At the ML-r2SCAN level, Sc6FeRu in Amm2 shows an elastic stiffness constant C66 of 34.4 GPa.